Surrogate-model predictions

- cadmium telluride (CdTe), Al_Cd-Fe_i complex: ML-HSE06 pairing energy (Al_Cd (q = +1) + Fe_i (q = 0) -> (Al_Cd–Fe_i) (q = +1), positive if bound) 0.11 eV
- aluminum arsenide (AlAs), F_As-Te_As complex: ML-HSE06 pairing energy (neutral defects, positive if bound) 1.07 eV
- cubic yttrium oxide [Ia-3, no. 206], La_Y-Zr_Y complex: surrogate HSE06 pairing energy (La_Y (q = 0) + Zr_Y (q = -1) -> (La_Y–Zr_Y) (q = -1), positive if bound) 0.18 eV
- HfSiO4 [I41/amd], Na on Si's site next to P on Si's site: surrogate HSE06 pairing energy (n-type limit, EF = Ec, positive if bound) -2.59 eV
- 2H-WSe2 [P63/mmc], C on Se's site next to Mg on W's site: estimated HSE06 pairing energy (C_Se (q = 0) + Mg_W (q = -1) -> (C_Se–Mg_W) (q = -1), positive if bound) 0.74 eV
- alpha-quartz silica [P3221, no. 154], V_O-H_i complex: estimated HSE06 pairing energy (V_O (q = 0) + H_i (q = 0) -> (V_O–H_i) (q = 0), positive if bound) 1.08 eV
- c-indium oxide, Ge_In-Ge_In complex: ML-predicted HSE06 pairing energy (EF = Ev + Eg/2, positive if bound) -0.3 eV
- carbon (C) [Fd-3m, no. 227], Ni_C-Zn_C complex: ML-predicted HSE06 pairing energy (Ni_C (q = 0) + Zn_C (q = -1) -> (Ni_C–Zn_C) (q = -1), positive if bound) 3.99 eV